{"compound": "KTaxNb1−xO3 (x = 0.5)/KNbO3 interface on LaIn0.5Lu0.5O3(001)", "method": "an ML model of a dielectric-dependent hybrid+SOC", "remark": "this method failed a lab check", "ΔEv (first layer relative to the second layer) [eV]": -0.06}
{"compound": "trigonal CaMg2Bi2(0001) on a tetragonal Bi2O2Se(112) substrate", "method": "ML-r2SCAN+rVV10 with HSE06 band edges", "ΔEv (film relative to the substrate) [eV]": 1.97}